Rough figures, taken from calculations and perturbed at random

Q: What does approximate HSE06 give for the Zr_Hf-Zr_Hf pair in ferroelectric orthorhombic HfO2?
A: The binding energy of the pair in charge state -1 is -0.33 eV.

Task: estimate the approximate HSE06 result for a single Cl atom replacing O and Cl on the O sublattice side by side in α-Al2O3 (remark: at or just beyond a band edge in HSE06).
Answer: 0/-1 level, VBM-referenced 8.65 eV